## Ac$_{6}$Al$_{4}$Se$_{15}$ (R3), at 300 kelvin
ML-r²SCAN results
monoisotopic lattice thermal conductivity: 0.52 W/m·K

## SnMg$_{2}$Te$_{4}$ (I$\bar{4}$)
ML-r²SCAN results
elastic shear modulus: 12.9 GPa

## Ge$_{36}$Si$_{4}$Se$_{60}$ glass (at.%)
ML-r²SCAN+D3 results
remark: a learned potential made the glass
ΔE$_{form}$: -0.20 eV per atom

## Zr$_{65}$Y$_{6}$B$_{14}$P$_{15}$ glass (at.%)
ML-r²SCAN results
remark: a learned potential made the glass
per-atom formation energy: -0.50 eV per atom

## MnCs$_{2}$Cl$_{4}$ (001) (I4/mmm), from the bulk band edges
ML-HSE results
valence band maximum below the vacuum level: 5.92 eV

## amorphous Zr53Ni47 oxide
ML-r²SCAN+rVV10 results
remark: a learned potential made the glass
per-atom formation energy: -2.97 eV per atom

## Mg(10$\bar{1}$0) (P6$_{3}$/mmc) on top of IrAs$_{3}$(110) (Im$\bar{3}$)
ML-r²SCAN+rVV10 results
remark: this method failed a lab check
separation work: 2.14 J/m²

## BaMnSn2S6 (C2/c)
ML-r²SCAN results
electron band mass: 0.56 m₀

## monolayer ZrS3 on Sc(0001)
ML-r²SCAN+rVV10 with HSE06 band edges results
remark: this method failed a lab check
n-type SBH: -0.07 eV

## Ba3Mg2Cu2P4 (P-3m1)
ML-r²SCAN results
ε(0): 17.9

## Ba$_{2}$MnB$_{2}$Te$_{6}$ (C2/m)
ML-r²SCAN+U results
remark: without LO-TO splitting
top zone-centre optical mode: 665 cm^-1

## Mg$_{3}$V$_{2}$O$_{8}$ (011) (P2$_{1}$/c)
ML-r²SCAN results
valence band maximum below the vacuum level: 7.67 eV

## junction between ZnMgSe (50% Zn) and AlGaAs (87.5% Al) (substrate: Ge(001))
ML-HSE06 + SOC results
remark: this method failed a lab check
conduction band discontinuity ΔE$_{c}$ (positive if higher in the second layer): 0.09 eV

## ZnSrB$_{2}$O$_{5}$ (C2)
ML-r²SCAN results
hole effective mass m$_{p}$*: 3.13 m₀

## AlN(0001)–BaGe interface
ML-r²SCAN results
interfacial energy: 1.80 J/m²

## 3C-SiC(110)–Ta$_{3}$Sn interface
ML-r²SCAN with HSE06 band edges results
remark: this method failed a lab check
n-type SBH: 0.35 eV

## Ta$_{2}$O$_{5}$–Nb$_{2}$O$_{5}$–Bi$_{2}$O$_{3}$ glass (45 mol% Ta$_{2}$O$_{5}$, 35 mol% Nb$_{2}$O$_{5}$, 20 mol% Bi$_{2}$O$_{3}$)
ML-r²SCAN+rVV10 results
remark: a learned potential made the glass
per-atom formation energy: -2.72 eV per atom

## GaAs(110) (F$\bar{4}$3m)/YCuO$_{2}$(11$\bar{2}$0) (P6$_{3}$/mmc) heterojunction
ML-r²SCAN+rVV10 with HSE06 band edges results
valence band discontinuity ΔE$_{v}$ (positive if higher in the film): 1.39 eV

## Pb(111) (Fm$\bar{3}$m)/Sb$_{2}$S$_{3}$(100) (Pnma) contact
ML-r²SCAN+rVV10 with HSE06 band edges results
remark: this method failed a lab check
n-type SBH: 0.21 eV

## CrSBr(001) (Pmmn) on top of CaSnO$_{3}$(001) (Pnma)
ML-r²SCAN+rVV10 results
remark: this method failed a lab check
separation work: 0.29 J/m²

## Ag (Fm-3m), dilute In solute
ML-r²SCAN results
E$_{sol}$ relative to the pure solute element: -0.28 eV

## AgMg/amorphous Al$_{2}$O$_{3}$
ML-r²SCAN results
remark: a learned potential made the glass
ideal work of separation with unrelaxed surfaces: 1.61 J/m²

## CaFeN3 (Cmcm), neutral Ca vacancy, Ca-rich
ML-r²SCAN results
E$_{f}$: 4.04 eV

## Ti$_{3}$BrF$_{7}$ (Pc)
ML-r²SCAN+U+rVV10 results
hole effective mass m$_{p}$*: 10.4 m₀

## Pt(111) on NiGe(210) (MnP structure)
ML-r²SCAN+rVV10 results
remark: this method failed a lab check
ideal work of separation (W$_{sep}$): 3.22 J/m²

## In$_{3}$PtK (101) (P4/nmm)
ML-r²SCAN results
WF: 2.91 eV

## Ir(111)–single-layer HfSe$_{2}$ interface
ML-r²SCAN+rVV10 results
work of separation without relaxation: 1.15 J/m²

## Ba$_{3}$Te$_{3}$Mo$_{4}$O$_{14}$ (P6$_{3}$/mmc)
ML-r²SCAN results
E$_{f}$: -2.15 eV per atom

## Ta$_{2}$O$_{5}$–Bi$_{2}$O$_{3}$–Ga$_{2}$O$_{3}$ glass (56 mol% Ta$_{2}$O$_{5}$, 25 mol% Bi$_{2}$O$_{3}$, 19 mol% Ga$_{2}$O$_{3}$)
ML-r²SCAN+rVV10 results
remark: a learned potential made the glass
Young's modulus: 77 GPa

## crystalline TiTlN$_{2}$/amorphous ZrO$_{2}$, with 2 interfacial O atoms per nm²
ML-r²SCAN results
remark: a learned potential made the glass; this method failed a lab check
effective work function: 4.22 eV

## Sc(0001)/corundum-type In$_{2}$O$_{3}$(0001)
ML-r²SCAN+rVV10 with HSE06 band edges results
n-type SBH: -0.67 eV

## TmTl(110) (Pm$\bar{3}$m) on top of TaIr$_{3}$(110) (Pm$\bar{3}$m), fit 3
ML-r²SCAN+rVV10 results
remark: this method failed a lab check
separation work: 4.36 J/m²